Predictions of a model fitted to DFT for known or invented materials.

[ML-DFT (r2SCAN)] Ag₄GeSb₃ [Pm, No. 6]: estimated band gap Eg = 0.00 eV